ML-HSE06 + spin-orbit coupling gives MgS0.9375Se0.0625/Al0.125Ga0.875As0.25P0.75 on In0.375Al0.625As(001) (remark: this method failed a lab check) an electron barrier from MgS$_{0.9375}$Se$_{0.0625}$ into Al$_{0.125}$Ga$_{0.875}$As$_{0.25}$P$_{0.75}$ of -0.59 eV.
ML-HSE06 + spin-orbit coupling gives the MgS/Al$_{0.6875}$Ga$_{0.3125}$As$_{0.5625}$P$_{0.4375}$ heterojunction on a (001) GaAs substrate (remark: this method failed a lab check) an electron barrier from MgS into Al$_{0.6875}$Ga$_{0.3125}$As$_{0.5625}$P$_{0.4375}$ of -0.32 eV.
ML-HSE06 + spin-orbit coupling predicts that the In$_{0.3125}$Ga$_{0.6875}$As$_{0.5625}$Sb$_{0.4375}$/In$_{0.375}$Al$_{0.5}$Ga$_{0.125}$As heterojunction on a (110) InP substrate (remark: this method failed a lab check) has an electron barrier from In$_{0.3125}$Ga$_{0.6875}$As$_{0.5625}$Sb$_{0.4375}$ into In$_{0.375}$Al$_{0.5}$Ga$_{0.125}$As of 0.12 eV.
ML-HSE06 + spin-orbit coupling gives the Hg$_{x}$Cd$_{1-x}$Te (x = 0.625)/MgSe$_{1-x}$Te$_{x}$ (x = 0.6875) heterojunction on a (001) CdTe substrate (remark: this method failed a lab check) an electron barrier from Hg$_{0.625}$Cd$_{0.375}$Te into MgSe$_{0.3125}$Te$_{0.6875}$ of 1.49 eV.
ML-HSE06 + spin-orbit coupling gives the Al$_{x}$Ga$_{1-x}$Sb (x = 0.5)/In$_{0.75}$Al$_{0.25}$As$_{0.5625}$Sb$_{0.4375}$ heterojunction on a (001) InP substrate (remark: this method failed a lab check) an electron barrier from Al$_{0.5}$Ga$_{0.5}$Sb into In$_{0.75}$Al$_{0.25}$As$_{0.5625}$Sb$_{0.4375}$ of -0.52 eV.
ML-HSE06 + spin-orbit coupling gives the InAs$_{1-x}$P$_{x}$ (x = 0.625)/InAs$_{1-x}$Sb$_{x}$ (x = 0.0625) heterojunction on a (001) GaSb substrate (remark: this method failed a lab check) an electron barrier from InAs$_{0.375}$P$_{0.625}$ into InAs$_{0.9375}$Sb$_{0.0625}$ of -0.29 eV.
ML-HSE06 + spin-orbit coupling gives Hg0.375Zn0.125Mg0.5Te/CdTe on CdTe(001) (remark: this method failed a lab check) an electron barrier from Hg$_{0.375}$Zn$_{0.125}$Mg$_{0.5}$Te into CdTe of 0.01 eV.
ML-HSE06 + spin-orbit coupling predicts that the Si$_{1-x}$Ge$_{x}$ (x = 0.4375)/Si$_{1-x}$Ge$_{x}$ (x = 0.5) heterojunction on a (110) Si$_{0.75}$Ge$_{0.25}$ substrate (remark: this method failed a lab check) has an electron barrier from Si$_{0.5625}$Ge$_{0.4375}$ into Si$_{0.5}$Ge$_{0.5}$ of 0.02 eV.
ML-HSE06 + spin-orbit coupling gives the GaN/In$_{0.3125}$Al$_{0.25}$Ga$_{0.4375}$N heterojunction on a (0001) In$_{0.3125}$Ga$_{0.6875}$N substrate (remark: this method failed a lab check) an electron barrier from GaN into In$_{0.3125}$Al$_{0.25}$Ga$_{0.4375}$N of -0.34 eV.
ML-HSE06 + spin-orbit coupling gives In0.625Ga0.375As/AlAs on InP(001) (remark: this method failed a lab check) an electron barrier from In$_{0.625}$Ga$_{0.375}$As into AlAs of 0.69 eV.
ML-HSE06 + spin-orbit coupling gives the InAs/In$_{0.0625}$Al$_{0.4375}$Ga$_{0.5}$As$_{0.5}$P$_{0.5}$ heterojunction on a (110) ZnTe substrate (remark: this method failed a lab check) an electron barrier from InAs into In$_{0.0625}$Al$_{0.4375}$Ga$_{0.5}$As$_{0.5}$P$_{0.5}$ of 0.49 eV.
ML-HSE06 + spin-orbit coupling gives the In$_{x}$Ga$_{1-x}$As (x = 0.5625)/In$_{0.3125}$Al$_{0.6875}$As$_{0.5625}$Sb$_{0.4375}$ heterojunction on a (110) InAs substrate (remark: this method failed a lab check) an electron barrier from In$_{0.5625}$Ga$_{0.4375}$As into In$_{0.3125}$Al$_{0.6875}$As$_{0.5625}$Sb$_{0.4375}$ of 1.06 eV.
ML-HSE06 + spin-orbit coupling gives In0.125Al0.875P/In0.25Al0.5Ga0.25As0.875P0.125 on In0.9375Al0.0625P(001) (remark: this method failed a lab check) an electron barrier from In$_{0.125}$Al$_{0.875}$P into In$_{0.25}$Al$_{0.5}$Ga$_{0.25}$As$_{0.875}$P$_{0.125}$ of 0.30 eV.
ML-HSE06 + spin-orbit coupling predicts that the Si$_{1-x}$Ge$_{x}$ (x = 0.9375)/Ge$_{1-x}$Sn$_{x}$ (x = 0.03125) heterojunction on a (001) Si$_{0.125}$Ge$_{0.875}$ substrate (remark: this method failed a lab check) has an electron barrier from Si$_{0.0625}$Ge$_{0.9375}$ into Ge$_{0.96875}$Sn$_{0.03125}$ of -0.06 eV.
ML-HSE06 + spin-orbit coupling predicts that the MgSe$_{1-x}$Te$_{x}$ (x = 0.875)/Hg$_{x}$Zn$_{1-x}$Te (x = 0.625) heterojunction on a (001) CdTe substrate (remark: this method failed a lab check) has an electron barrier from MgSe$_{0.125}$Te$_{0.875}$ into Hg$_{0.625}$Zn$_{0.375}$Te of -1.47 eV.
ML-HSE06 + spin-orbit coupling predicts that the In$_{x}$Ga$_{1-x}$As (x = 0.3125)/In$_{x}$Ga$_{1-x}$P (x = 0.25) heterojunction on a (110) GaP$_{0.75}$Sb$_{0.25}$ substrate (remark: this method failed a lab check) has an electron barrier from In$_{0.3125}$Ga$_{0.6875}$As into In$_{0.25}$Ga$_{0.75}$P of 0.48 eV.
ML-HSE06 + spin-orbit coupling predicts that Hg0.6875Zn0.1875Cd0.125Te/CdTe on CdTe(110) (remark: this method failed a lab check) has an electron barrier from Hg$_{0.6875}$Zn$_{0.1875}$Cd$_{0.125}$Te into CdTe of 0.81 eV.
ML-HSE06 + spin-orbit coupling predicts that Si0.78125Ge0.21875/Si0.8125Ge0.15625Sn0.03125 on Si0.25Ge0.75(001) (remark: this method failed a lab check) has an electron barrier from Si$_{0.78125}$Ge$_{0.21875}$ into Si$_{0.8125}$Ge$_{0.15625}$Sn$_{0.03125}$ of 0.02 eV.
ML-HSE06 + spin-orbit coupling predicts that the ZnS$_{1-x}$Se$_{x}$ (x = 0.75)/In$_{x}$Al$_{1-x}$P (x = 0.375) heterojunction on a (001) GaAs substrate (remark: this method failed a lab check) has an electron barrier from ZnS$_{0.25}$Se$_{0.75}$ into In$_{0.375}$Al$_{0.625}$P of 0.00 eV.
ML-HSE06 + spin-orbit coupling predicts that the Hg$_{0.1875}$Cd$_{0.125}$Mg$_{0.6875}$S/In$_{x}$Ga$_{1-x}$As (x = 0.3125) heterojunction on a (001) InP substrate (remark: this method failed a lab check) has an electron barrier from Hg$_{0.1875}$Cd$_{0.125}$Mg$_{0.6875}$S into In$_{0.3125}$Ga$_{0.6875}$As of -0.43 eV.
ML-HSE06 + spin-orbit coupling predicts that the GaSb/GaAs$_{1-x}$Sb$_{x}$ (x = 0.9375) heterojunction on a (001) InAs$_{0.625}$P$_{0.375}$ substrate (remark: this method failed a lab check) has an electron barrier from GaSb into GaAs$_{0.0625}$Sb$_{0.9375}$ of -0.10 eV.
ML-HSE06 + spin-orbit coupling predicts that the In$_{0.3125}$Al$_{0.4375}$Ga$_{0.25}$N/GaN heterojunction on a (0001) ZnO substrate (remark: this method failed a lab check) has an electron barrier from In$_{0.3125}$Al$_{0.4375}$Ga$_{0.25}$N into GaN of 0.32 eV.
ML-HSE06 + spin-orbit coupling gives the Cr/Si$_{1-x}$Ge$_{x}$ (x = 0.21875) heterojunction on a (001) Si substrate (remark: this method failed a lab check) an electron barrier from Cr into Si$_{0.78125}$Ge$_{0.21875}$ of -0.24 eV.
ML-HSE06 + spin-orbit coupling gives the Zn$_{0.125}$Mg$_{0.875}$S$_{0.6875}$Te$_{0.3125}$/GaP heterojunction on a (001) InP substrate (remark: this method failed a lab check) an electron barrier from Zn$_{0.125}$Mg$_{0.875}$S$_{0.6875}$Te$_{0.3125}$ into GaP of -0.72 eV.